Estimated by a model fitted to DFT

compound; functional; remark; work per unit area to separate the interface into two free surfaces [J/m²]
cubic ErMg(110)/tetragonal MoO2(100); estimated r2SCAN+rVV10; -; 3.67
orthorhombic Ca2SiO4(010)/orthorhombic NaAlF4(010); estimated r2SCAN+rVV10; -; 0.72
cubic Al(111)/tetragonal LaCuOSe(101); estimated r2SCAN+rVV10; this method failed a lab check: work of separation; 1.14
tetragonal HfH2(101)/cubic YB6(111); estimated r2SCAN+rVV10; -; 2.35
Pm-3m SrHg(110) on Fm-3m SrCl2(110); estimated r2SCAN+rVV10; this method failed a lab check: work of separation; 0.52
trigonal PdTe2(0001)/tetragonal LaOCl(001); estimated r2SCAN+rVV10; this method failed a lab check: work of separation; 0.22
orthorhombic FeAl6(001)/orthorhombic AlGaN2(010) [wurtzite (10-10)]; estimated r2SCAN+rVV10; this method failed a lab check: work of separation; 2.25
orthorhombic OsSb2(101)/tetragonal K2UO4(001); estimated r2SCAN+rVV10; -; 0.4
R-3m PtCoO2(01-12) on P-3m1 HfS2(0001); estimated r2SCAN+rVV10; this method failed a lab check: work of separation; 0.71
orthorhombic Rb2P3(111)/cubic ZnGa2O4(100); estimated r2SCAN+rVV10; -; 1.06
Pm-3m YZn(110) on R-3m Sb2Te3(0001); estimated r2SCAN+rVV10; this method failed a lab check: work of separation; 1.73
hexagonal Ti3Al(10-10)/monoclinic SrAl4O7(100); estimated r2SCAN+rVV10; this method failed a lab check: work of separation; 2.09
cubic ZrMo2(100)/cubic Cu3VSe4(100); estimated r2SCAN+rVV10; this method failed a lab check: work of separation; 2.88
C2/m NbTe2(10-1) on Pm-3n Nb3Sn(100); estimated r2SCAN+rVV10; -; 1.79
Pm-3m CoAl(100) on Pm-3m YZn(100); estimated r2SCAN+rVV10; -; 4.34
I4/mmm TiGa3(112) on Fm-3m CeO2(110); estimated r2SCAN+rVV10; this method failed a lab check: work of separation; 1.63
cubic Li3Sb(100)/orthorhombic AlTaO4(010); estimated r2SCAN+rVV10; -; 1.64
orthorhombic CaAg(010)/trigonal Ti2O(01-11); estimated r2SCAN+rVV10; -; 1.46
cubic VN(100)/cubic NbN(100); estimated r2SCAN+rVV10; -; 1.54
orthorhombic ZrSi2(010)/trigonal Ti6O(0001); estimated r2SCAN+rVV10; -; 5.29
tetragonal Pt2Si(100)/orthorhombic LaInO3(100); estimated r2SCAN+rVV10; this method failed a lab check: work of separation; 1.65
orthorhombic YGe(001)/hexagonal WN(0001); estimated r2SCAN+rVV10; -; 3.44
hexagonal V2AlC(0001)/tetragonal CdZnTe2(100) [zincblende (110)]; estimated r2SCAN+rVV10; this method failed a lab check: work of separation; 2.24
P63/mmc Tb(0001) on Fm-3m YH2(110); estimated r2SCAN+rVV10; -; 2.08
cubic Mo3Ge(100)/cubic Th(100); estimated r2SCAN+rVV10; -; 3.54
hexagonal Ti(10-11)/cubic LuRh2(110); estimated r2SCAN+rVV10; -; 5.01
Fm-3m ThP(100) on C2/m Sc2Si2O7(010); estimated r2SCAN+rVV10; this method failed a lab check: work of separation; 1.61
hexagonal Mg(10-10)/hexagonal Er(0001); estimated r2SCAN+rVV10; -; 1.94
rhombohedral Ni3S2(01-12)/cubic Mg2GeO4(110); estimated r2SCAN+rVV10; this method failed a lab check: work of separation; 1.74
orthorhombic TaNi3(010)/cubic RuAl(111); estimated r2SCAN+rVV10; -; 5.81
hexagonal SrAg5(0001)/cubic YPt3(111); estimated r2SCAN+rVV10; -; 2.59
P63/mmc PtSb(10-10) on Cmcm ZrSi2(021); estimated r2SCAN+rVV10; -; 1.78